These calculated values have been blurred a little, so none is exact

gallium(III) nitride, C_N-V_Ga associate | approximate DFT-HSE06 (remark: C_N–v_Ga(+2) can rearrange into a lower defect; C_N–v_Ga can rearrange into a lower defect) | pairing energy (positive if bound) for (C_N–V_Ga)[2+] formed from C_N[1+] + V_Ga[1+]: 5.26 eV
silicon, Sn_Si-Cu_i associate | approximate DFT-HSE06 | pairing energy (positive if bound) for neutral pair from neutral constituents: 0.24 eV
monoclinic HZO (Pc), Al_Hf-Ti_Hf associate, compositionally ordered alloy | approximate DFT-HSE06 (remark: Al_Hf–Ti_Hf can rearrange into a lower defect) | pairing energy (positive if bound) for (Al_Hf–Ti_Hf)[3-] formed from Al_Hf[1-] + Ti_Hf[2-]: -0.3 eV
sapphire (aluminum oxide), C_O-Cu_i associate | approximate DFT-HSE06 (remark: a level of C_O–Cu_i may be missing) | pairing energy (positive if bound) for (C_O–Cu_i)[1+] formed from C_O[0] + Cu_i[1+]: 2.02 eV
HfO2 (Pca21), Sc on Hf's site next to interstitial H | approximate DFT-HSE06 | pairing energy (positive if bound) for (Sc_Hf–H_i)[2-] formed from Sc_Hf[1-] + H_i[1-]: -0.41 eV
bixbyite scandia, Al_Sc-N_O associate | approximate DFT-HSE06 (remark: Al_Sc–N_O(+5) can rearrange into a lower defect; the host may rearrange around Al_Sc–N_O(+5)) | pairing energy (positive if bound) for (Al_Sc–N_O)[5+] formed from Al_Sc[1+] + N_O[4+]: 0.56 eV
aluminum nitride, O_N-Zn_Al associate | approximate DFT-HSE06 | pairing energy (positive if bound) for p-type limit, EF = Ev: 0.08 eV
4H-silicon carbide, Be_Si-Mg_Si associate | approximate DFT-HSE06 (remark: Be_Si–Mg_Si(-4) may not be converged) | pairing energy (positive if bound) for n-type limit, EF = Ec: -1.9 eV
cubic indium(III) oxide, Hf_In-V_O associate | approximate DFT-HSE06 | pairing energy (positive if bound) for (Hf_In–V_O)[1+] formed from Hf_In[1+] + V_O[1+] + e⁻: -0.53 eV
zircon-type hafnium orthosilicate, Si_Hf-Si_Hf associate | approximate DFT-HSE06 | pairing energy (positive if bound) for EF = Ev + Eg/2: 0.93 eV
gallium(III) arsenide, S_As-V_As associate | approximate DFT-HSE06 (remark: S_As–v_As(-1) can rearrange into a lower defect; the host may rearrange around S_As–v_As(-1); S_As–v_As can rearrange into a lower defect; v_As can rearrange into a lower defect) | pairing energy (positive if bound) for (S_As–V_As)[1-] formed from S_As[1+] + V_As[1-] + e⁻: 0.35 eV
alpha-quartz silicon dioxide (P3_221), Ga_Si-Mg_Si associate | approximate DFT-HSE06 (remark: Ga_Si–Mg_Si(-3) may not be converged) | pairing energy (positive if bound) for (Ga_Si–Mg_Si)[3-] formed from Ga_Si[1-] + Mg_Si[2-]: -2.12 eV